# ML estimates for possibly hypothetical materials (not first-principles results)

ML-r²SCAN+rVV10 predicts that Ge0.4Te0.41Se0.19 glass (remark: a learned potential made the glass) has a density of 5.15 g/cc.
ML-r²SCAN+rVV10 predicts that Pb(111) on top of WO3(001) (monoclinic tungsten trioxide structure) (remark: this method failed a lab check) has a work of separation (WoS) of 0.57 J m⁻².